Surrogate-model predictions

| crystal | space group | case | method | remark | result |
|---|---|---|---|---|---|
| HfO2 (hafnium oxide) | Pca21 | Sn on the Hf site complexed with Ba on the Hf site | ML-predicted HSE06 | shallow levels aren't counted | transition level above valence band (0/-2) 1.61 eV |
| monoclinic Ga2O3 | - | Cr interstitial defect complexed with Y on the Ga site | ML-estimated HSE06 | shallow levels aren't counted | transition level above valence band (+3/+2) 1.33 eV |
| diamond-cubic Ge | Fd-3m | substitutional Pt complexed with substitutional Cr | ML-estimated HSE06 | - | binding energy (positive if they attract) (Fermi level at the conduction band's bottom) 0.4 eV |
| 4H-SiC | - | O on the C site complexed with Cl on the C site | ML-estimated HSE06 | - | binding energy (positive if they attract) (Cl_C(+1) + O_C(+1) → Cl_C–O_C(+2)) 1.03 eV |
| α-Al2O3 | R-3c | Mn interstitial defect complexed with La on the Al site | ML-predicted HSE06 | - | binding energy (positive if they attract) (La_Al(0) + Mn_i(+1) → La_Al–Mn_i(+1)) 0.3 eV |
| zincblende InP | F-43m | C on the P site complexed with Be on the In site | ML-estimated HSE06 | shallow levels aren't counted | transition level below conduction band (+1/-1) 1.09 eV |
| zincblende GaAs | F-43m | vacancy on the Ga sublattice complexed with Zr on the Ga site | ML-estimated HSE06 | shallow levels aren't counted | transition level above valence band (-1/-2) 0.45 eV |
| monoclinic ZrO2 | - | Cu on the Zr site complexed with C on the O site | ML-estimated HSE06 | - | binding energy (positive if they attract) (C_O(+6) + Cu_Zr(-1) → C_O–Cu_Zr(+5)) 3.01 eV |
| hexagonal GaN | - | Lu on the Ga site complexed with Ca on the Ga site | ML-HSE06 | - | binding energy (positive if they attract) (Ca_Ga(+1) + Lu_Ga(0) → Ca_Ga–Lu_Ga(+1)) 0.08 eV |
| quartz (SiO2) | P3221 | Re on the Si site complexed with Ge on the Si site | surrogate HSE06 | shallow levels aren't counted | transition level above valence band (+2/+1) 1.69 eV |
| zinc-blende GaP | F-43m | Be on Ga's site next to a vacancy of P | ML-predicted HSE06 | - | binding energy (positive if they attract) (Be_Ga(-1) + v_P(0) → Be_Ga–v_P(-1)) 0.47 eV |
| wurtzite AlN | - | vacancy on the N sublattice complexed with As on the N site | estimated HSE06 | shallow levels aren't counted | transition level above valence band (0/-1) 4.46 eV |
| bixbyite In2O3 | - | Mo on the In site complexed with Fe on the In site | estimated HSE06 | - | binding energy (positive if they attract) (Fe_In(0) + Mo_In(+2) → Fe_In–Mo_In(+2)) 0.56 eV |
| diamond-cubic Si | - | Cr(i) migration, 1+ charge state | ML-r²SCAN | - | migration barrier 0.75 eV |
| ceria (CeO2) | Fm-3m | Ce self-interstitial complexed with As on the O site | ML-estimated HSE06 | - | binding energy (positive if they attract) (As_O(-1) + Ce_i(+1) → As_O–Ce_i(0)) 0.82 eV |
| ordered Hf0.5Zr0.5O2 | Pc | vacancy on the Zr sublattice complexed with Ta on the Zr site, modeled as an ordered alloy | surrogate HSE06 | shallow levels aren't counted | transition level above valence band (+1/0) 1.4 eV |
| rutile GeO2 | P42/mnm | C interstitial defect complexed with La on the Ge site | estimated HSE06 | - | binding energy (positive if they attract) (Fermi level at the conduction band's bottom) 0.58 eV |
| C-type Sc2O3 | - | Ga on the Sc site complexed with C on the O site | ML-estimated HSE06 | - | binding energy (positive if they attract) (C_O(+2) + Ga_Sc(0) → C_O–Ga_Sc(+2)) 1.72 eV |
| orthorhombic Si2N2O | - | N-vacancy-assisted migration of N-site Cl, 1- charge state | estimated HSE06 | - | migration barrier 4.89 eV |
| wurtzite ZnO | P63mc | Nb on the Zn site complexed with Cu on the Zn site | ML-HSE06 | - | binding energy (positive if they attract) (Cu_Zn(0) + Nb_Zn(+1) + e⁻ → Cu_Zn–Nb_Zn(0)) 0.6 eV |
| beta-Si3N4 | - | Sr on the Si site complexed with Al on the Si site | ML-HSE06 | shallow levels aren't counted | transition level above valence band (-2/-3) 3 eV |
| hexagonal La2O3 | - | P on the La site complexed with Nb on the La site | estimated HSE06 | - | binding energy (positive if they attract) (Nb_La(0) + P_La(-2) → Nb_La–P_La(-2)) 0.94 eV |
| BN | F-43m | Nb on the B site complexed with Nb on the B site | ML-HSE06 | shallow levels aren't counted | transition level above valence band (-1/-2) 5.43 eV |
| C | Fd-3m | Zr migration by the interstitial mechanism, diamond-cubic, charge +1 | estimated r²SCAN | - | migration barrier 2.37 eV |